Machine-learning estimates, not calculations

According to ML-estimated DFT-HSE06, Mn on Hf's site next to interstitial N in HfO2 (Pca21) has a binding energy (positive if they attract) (Fermi level at mid-gap) of 0.44 eV.
At the ML-DFT-HSE06 level, the complex formed by substitutional Be on the Si site and substitutional Cl on the Si site in 4H-SiC (No. 186) shows a binding energy (positive if they attract) (Fermi level at the conduction band's bottom) of 0.06 eV.